Machine-learning estimates, not calculations

We ran ML-estimated HSE06 on F on Si's site next to Zn on Si's site in silicon (remark: shallow levels aren't counted) and found that its E_C − ε(0/-1) is 0.23 eV.
We ran surrogate HSE06 on the Sn_Hf substitutional defect and a single Mo atom replacing Hf on neighbouring sites in monoclinic HfO2 in P21/c (remark: shallow levels aren't counted) and found that its transition level below conduction band (+2/+1) is 3.04 eV.
When the Be_i defect paired with Ca on the Al sublattice at nearest-neighbour distance in wurtzite AlN is calculated with ML-predicted HSE06 (remark: shallow levels aren't counted), the E_C − ε(+2/+1) is 5.48 eV.
When a complex of a B_Sn substitution and a Mg_Sn substitution in rutile SnO2 in P42/mnm is calculated with ML-predicted HSE06 (remark: shallow levels aren't counted), the +1/0 level below the conduction band minimum is 2.24 eV.
We ran ML-predicted HSE06 on substitutional La on the Ti site paired with an interstitial F atom at nearest-neighbour distance in rutile TiO2 (remark: shallow levels aren't counted) and found that its depth of the 0/-2 level below the CBM is 2.46 eV.
When a Ga atom occupying a B site next to Si at a B site in BN in F-43m is calculated with ML-HSE06 (remark: shallow levels aren't counted), the ε(+1/0) measured down from the conduction band edge is 0.81 eV.
When the In_Hf-Na_Hf complex in HfZrO4 in Pc (an ordered alloy) is calculated with ML-estimated HSE06 (remark: shallow levels aren't counted), the transition level below conduction band (-2/-4) is 3.74 eV.
We ran ML-predicted HSE06 on one Ba atom in place of a host Hf atom and the Ta_Hf substitutional defect side by side in hafnon, HfSiO4 (remark: shallow levels aren't counted) and found that its ε(+2/+1) measured down from the conduction band edge is 7.04 eV.
We ran estimated HSE06 on the complex formed by an As dopant on an O site and vanadium in an interstitial position in alpha-Al$_2$O$_3$ in R$\bar{3}$c, No. 167 (remark: shallow levels aren't counted) and found that its charge-state transition level (+4/+3) under the CBM is 6.77 eV.
We ran surrogate HSE06 on the first-neighbour pair formed by a vacancy on the Ga sublattice and an empty Ga lattice site in zinc-blende GaP (remark: shallow levels aren't counted) and found that its depth of the -4/-5 level below the CBM is 0.18 eV.
When Na on Ga's site next to S on N's site in α-GaN is calculated with estimated HSE06 (remark: shallow levels aren't counted), the 0/-1 thermodynamic level below the CBM is 2.44 eV.
We ran surrogate HSE06 on Mg on Ge's site next to Sb on Ge's site in quartz-type GeO2 (remark: shallow levels aren't counted) and found that its CBM-referenced depth of ε(+1/0) is 3.54 eV.
We ran surrogate HSE06 on the Al_Ga-Ba_Ga complex in zinc-blende GaAs (remark: shallow levels aren't counted) and found that its +1/0 transition level relative to the CBM (downward) is 1.13 eV.
When F substituting for O paired with a Ga interstitial in beta-Ga2O3 in C2/m is calculated with ML-estimated HSE06 (remark: shallow levels aren't counted), the transition level below conduction band (+4/+2) is 1.14 eV.
When the Ba_Si-V_Si complex in α-quartz SiO2 is calculated with ML-HSE06 (remark: shallow levels aren't counted), the +2/+1 level below the conduction band minimum is 7.2 eV.
We ran ML-predicted HSE06 on Sc on the Zr sublattice and the Cl interstitial on neighbouring sites in monoclinic ZrO2 in P21/c (remark: shallow levels aren't counted) and found that its +2/+1 level below the conduction band minimum is 4.67 eV.